Output of a DFT surrogate for known or invented materials:

When Ba5AlIn2Ga7Sb14 (space group P2) is calculated with ML-r2SCAN+rVV10 and r2SCAN, the highest polar longitudinal frequency is 294 cm-1. When Cs2InAlSe4 (space group I-4) is calculated with ML-r2SCAN and r2SCAN+rVV10, the highest polar longitudinal frequency is 390 cm-1. When ScAsP4 (space group P21/m) is calculated with ML-r2SCAN, the highest polar longitudinal frequency is 468 cm-1. We ran ML-r2SCAN+rVV10 and r2SCAN on CsTaCl6 (space group C2/c) and found that its highest polar longitudinal frequency is 365 cm-1. When BaNi3O7 (space group R-3) is calculated with ML-r2SCAN+U, the highest polar longitudinal frequency is 703 cm-1. We ran ML-r2SCAN+U and HSE06 on Ca2YFeO6 (space group Fm-3m) and found that its highest polar longitudinal frequency is 757 cm-1. We ran ML-r2SCAN+U and HSE06 on ZnCoSnF6 (space group P-31c) and found that its highest polar longitudinal frequency is 471 cm-1. We ran ML-r2SCAN on Li6In2SiSb2Se9 (space group Pm) and found that its highest polar longitudinal frequency is 442 cm-1.